Approximate values from a learned model for possibly hypothetical materials (not calculations)

With ML-r2SCAN+rVV10, we obtain for Rb4Ca2Zn2BiI9 (space group P-1) (remark: without LO-TO splitting) a highest phonon wavenumber at q = 0 (without LO–TO splitting) of 216 cm⁻¹.